Surrogate-model predictions

{"formula": "bulk 2H-MoS2", "case": "complex of N occupying one S site and one Cu atom in an interstitial position at nearest-neighbour separation", "xc": "ML-estimated HSE06", "binding energy (positive if they attract) (between neutral defects) [eV]": 2.08}
{"formula": "monoclinic HfO2", "case": "Ta substituting for Hf beside a Nb atom occupying a Hf site", "xc": "estimated HSE06", "energy gain upon Nb_Hf(-1) + Ta_Hf(0) → Nb_Hf–Ta_Hf(-1) [eV]": 0.14}
{"formula": "wurtzite AlN", "case": "Mn on Al's site next to a vacancy of Al", "xc": "surrogate HSE06", "binding energy of the -4 complex [eV]": -1.37}
{"formula": "rutile TiO2", "case": "+6 state of mobile interstitial Mo", "xc": "ML-r2SCAN", "long-range migration barrier [eV]": 1.24}